None of the values below was calculated or measured; each is a machine-learned estimate of what the named method would yield. Some random noise has been added.

Surrogate DFT (r2SCAN) segregation energy (minimum dopant energy over interface sites minus its energy within the semiconductor) for the ScNi2Ga/Si (111) interface with the aluminum interstitial (remark: an idealized interface): -2.4 eV.
Turning to substitutional boron at the interface of Ge (111) with an overlayer of Cr (bcc) (remark: an idealized interface), the surrogate DFT (r2SCAN) segregation energy (minimum dopant energy over interface sites minus its energy within the semiconductor) amounts to -0.7 eV.
Modelling the Mo_i defect at the boundary between SiGe (110) and a film of Ru2Si (Co2Si type) (remark: an idealized interface) with surrogate DFT (r2SCAN), one finds that the segregation energy (best interface site versus semiconductor bulk, negative values favour pile-up) is -1.70 eV.
For the NbH2 (relaxed from COD 9009022)/Si (110) heterointerface hosting molybdenum at an interstitial site (remark: an idealized interface), surrogate DFT (r2SCAN) gives the interface segregation energy (lowest-energy interface site minus semiconductor bulk site) as -2.04 eV.
Turning to an interface between Bi (arsenic type) and Ge (111) containing the nitrogen-on-Ge substitution (remark: an idealized interface), the surrogate DFT (r2SCAN) segregation energy (minimum dopant energy over interface sites minus its energy within the semiconductor) amounts to -0.7 eV.
Next is the NiP (relaxed from COD 1537574)/Si (110) interface with a single platinum interstitial (remark: an idealized interface), where surrogate DFT (r2SCAN) puts the energy of segregation (dopant at the optimal interface site minus dopant in the semiconductor) at -2.1 eV.
Question: For boron on a host lattice site at the buried interface of Ti3Rh5-covered SiGe (110) (remark: an idealized interface), what is the interface segregation energy in surrogate DFT (r2SCAN)? Answer: -0.34 eV.
For reference, the surrogate DFT (r2SCAN) interfacial segregation energy for aluminum on a host lattice site at the amorphous HfSiO4/Si (001) interface (remark: an idealized interface; a learned potential made the glass) is -0.6 eV.
As for zirconium at an interstitial site at the plane of contact between ScPt and SiGe (001) (remark: an idealized interface), the segregation energy (energy change on moving the dopant from inside the semiconductor to its most stable interface site) with surrogate DFT (r2SCAN) comes out at about -1.3 eV.
With the surrogate DFT (r2SCAN) functional, the segregation energy (dopant energy at the best interface site minus that inside the semiconductor) for antimony on a host lattice site at the interface that Ge (001) forms with C49-TiSi2 (remark: an idealized interface) works out to -1.50 eV.
The dopant segregation energy (best interface site relative to the semiconductor interior, negative if the interface is preferred) for the antimony-on-Si substitution sitting between the V3Ge film and the Si (111) surface (remark: an idealized interface), according to surrogate DFT (r2SCAN), is about -0.2 eV.
Method: surrogate DFT (r2SCAN); property: interfacial segregation energy (energy at the preferred interface site, taking the semiconductor interior as zero); structure: a single molybdenum interstitial at the interface between YGe and Si (001) (remark: an idealized interface); value: -1.3 eV.
